Calculated results with some random noise added

approximate HSE06 predicts that the vacancy–N complex (V$_{\mathrm{O}}$–N$_{\mathrm{O}}$) in monoclinic HfO$_{2}$ [P2$_{1}$/c, #14] (remark: the host may rearrange around N_O–v_O(+7); N_O–v_O(+7) may not be converged; N_O–v_O(+6) may not be converged) has a transition level (7+/6+) above E$_{v}$ of 0.25 eV.